ML estimates for known or invented materials:

| Compound | Space group | Method | Formation energy from the elements [eV per atom] |
|---|---|---|---|
| Ni2InTaO6 | R3 | ML-HSE06+D3 | -2.01 |
| MgNi3O4 | P-4m2 | ML-hybrid DFT (HSE06) | -1.64 |
| Co1 Cr1 Hg1 S4 | C2/c | ML-r2SCAN+rVV10 | -0.57 |
| Ca2 Pt1 Sn1 | P21/m | ML-DFT (r2SCAN) | -0.86 |